A fitted model's guesses for real and hypothetical materials (not first-principles results)

crystal	space group	case	theory	remark	result
Sc(IO<sub>3</sub>)<sub>2</sub>(OH)·3H<sub>2</sub>O	No. 2	-	ML-r2SCAN+rVV10	-	electron effective mass 2.00 m_e
Ba2SrTeO6	R-3	N on Te's site, in the growth that favours it most	ML-r2SCAN with HSE06 band edges	further charges may be stable	formation energy with Fermi level in mid gap 5.19 eV
Ca<sub>3</sub>ScAlSb<sub>4</sub> (100)	No. 4	-	ML-r2SCAN+rVV10	-	ionization potential 4.18 eV
Sr<sub>2</sub>WO<sub>4</sub>	No. 15	-	ML-r²SCAN	-	bulk modulus 123 GPa